Estimated by a model fitted to DFT

alpha-quartz SiO2 in P3221, 1NN complex of P on the Si sublattice with Br occupying one O site by ML-predicted HSE06 => Fermi-level-dependent binding energy at the conduction band's bottom 0.76 eV
alpha-Al2O3, Ba on Al's site next to F on O's site by ML-predicted HSE06 => binding energy (attraction positive) for Ba_Al(-1) + F_O(+1) → Ba_Al–F_O(0) 1.22 eV
diamond cubic Si in Fd-3m, As_Si-Li_i complex by estimated HSE06 => binding energy evaluated at the valence band's top -0.47 eV
w-AlN, Nb on Al's site next to Sn on Al's site by ML-HSE06 => Fermi-level-dependent binding energy at mid-gap -0.64 eV